Estimates, from a fitted model

compound | ML-estimated modulus of compression [GPa]
ScSn4P2 64
Li2Si6P5Pt3 130
AlFeS3 48
Na6InSe9S 23
Sm3GaC 74
Li15Ge4 29
VSbS4 31
Sc0.25Ti0.75Al3 100
Ti3N1.032Se0.258 180
Cs2BaP4O12 31
magnesium tetrafluoroborate 20
Cs0.9K0.1EuFe4As4 47
Al0.8Co6.32W0.792Pd0.088 200
KBiTe2 28
In0.2Zr0.5F3.8 22
PrRu2Zn20 100
Lu0.03Rh0.97 260
Mn25NbGa6 120
SiNi2H2O5 90
ZrB3I9 11
CsK6B2O6F 36
Sn(BO2)2 76
NaCoSi2O6 120
rubidium magnesium iodide [P63/mmc] 14
Na3Dy2Sb3 37
Sm1.9Bi0.1Ir2O7 200
Y2ZnS4 72
TaSbSe5 27
Cd2SeO4 65
In2S5 27
platinum hydride [Fm-3m] 220
Bi0.94Au0.06TeCl 28